ML-HSE gives a nitrogen self-interstitial in Be1 C1 N2 (#119) (remark: further charges may be stable) a (0/1+) defect level below the bottom of the conduction band of 3.86 eV.